# Neural-network predictions for known or invented materials (not first-principles results)

## amorphous Ge28Si20Sb14S25Te13
ML-DFT-HSE06 results
remark: a learned potential made the glass
estimated band gap excluding tail states: 1.6 eV

## amorphous Si54Ta37Sr9 oxynitride with 38% N
ML-DFT-HSE06 results
remark: a learned potential made the glass
estimated band gap including tail states: 3.4 eV

## amorphous Ge17As17S66
ML-r2SCAN+D3 results
remark: a learned potential made the glass
estimated band gap excluding tail states: 2.4 eV

## Te49Se21Ga19Sb6Ge5 glass
ML-DFT-HSE06 results
remark: a learned potential made the glass
estimated band gap excluding tail states: 1.5 eV